Estimated by a model fitted to DFT

| Crystal | Space group | System | Functional | Result |
|---|---|---|---|---|
| 4H-silicon carbide | No. 186 | diffusion of interstitial iron, triply positive | surrogate HSE06 hybrid DFT | migration barrier 2.87 eV |
| m-hafnium oxide | - | lithium incorporated on the hafnium sublattice paired with an interstitial nitrogen atom | ML-predicted HSE06 hybrid DFT | binding energy (positive if they attract) (Li_Hf(-3) + N_i(-1) → Li_Hf–N_i(-4)) -0.21 eV |